Estimated by a model fitted to DFT

Calculations on a nearest-neighbor pair of a Ti_Al substitution and substitutional arsenic on the nitrogen sublattice in w-AlN with ML-HSE06 yield a fixed-charge binding energy (q = +4) of -0.98 eV. With estimated HSE06, we obtain for the Cu interstitial immediately neighbouring the Ca_Zn substitutional defect in wurtzite ZnO (P63mc) a binding energy (positive if they attract) (between neutral defects) of 0.17 eV. With estimated HSE06, we obtain for the Fe_i defect and Ag substituting for Si side by side in diamond cubic Si (Fd-3m) a neutral binding energy of 1.07 eV. Calculations on the Cd_Mg-Hf_Mg complex in rock-salt MgO with ML-predicted HSE06 yield a binding energy (Fermi level at the valence band's top) of -0.83 eV. With estimated HSE06, we obtain for the 1NN complex of Al substituting for W with a single Nb atom replacing W in bulk 2H-WSe2 a binding energy (positive if they attract) (Al_W(0) + Nb_W(-1) → Al_W–Nb_W(-1)) of 0.07 eV. With surrogate HSE06, we obtain for Ag on Al's site next to interstitial Be in θ-Al2O3 a binding energy for all-neutral constituents of 9.3 eV. Calculations on a complex of Be occupying one Zr site and a single N atom replacing O at nearest-neighbour separation in monoclinic ZrO2 with surrogate HSE06 yield a pair binding energy (Be_Zr(-2) + N_O(-1) → Be_Zr–N_O(-3)) of -0.49 eV. Calculations on one Ca atom in place of a host C atom paired with substitutional In on the C site at nearest-neighbour distance in 4H-SiC with surrogate HSE06 yield a pair binding energy at total charge +2 of 1.69 eV. With estimated HSE06, we obtain for Li substituting for B next to an O atom at an interstitial site in cubic BN a binding energy of the neutral pair of 2.05 eV. With ML-predicted HSE06, we obtain for the 1NN complex of In at a site normally held by Sn with substitutional Cl on the O site in rutile SnO2 a binding energy of the neutral pair of 3.11 eV. Calculations on Te replacing a P atom paired with an O interstitial in zinc-blende InP (F-43m) with ML-predicted HSE06 yield a binding energy evaluated at the conduction band's bottom of -0.01 eV. Calculations on Al on Ga's site next to interstitial Na in zinc-blende GaAs (F-43m) with estimated HSE06 yield a charge-neutral pair binding energy of -0.02 eV. With ML-estimated HSE06, we obtain for Ti on the Zn sublattice and interstitial S on neighbouring sites in zinc-blende ZnS (F-43m) a binding energy for E_F pinned at the conduction band's bottom of 0.98 eV. With surrogate HSE06, we obtain for Na substituting for Ti adjacent to substitutional In on the Sr site in tetragonal SrTiO3 (I4/mcm) a binding energy for E_F pinned at the conduction band's bottom of 0.24 eV. With ML-HSE06, we obtain for the 1NN complex of one Si atom in place of a host Ga atom with substitutional Sr on the Ga site in wurtzite GaN a complex binding energy, Si_Ga(+1) + Sr_Ga(-1) → Si_Ga–Sr_Ga(0) of 0.69 eV. Calculations on the N interstitial with one Cl atom in an interstitial position as its nearest neighbour in Ge-I with ML-predicted HSE06 yield a binding energy (positive if they attract) (Cl_i(+1) + N_i(-1) → Cl_i–N_i(0)) of 1.63 eV.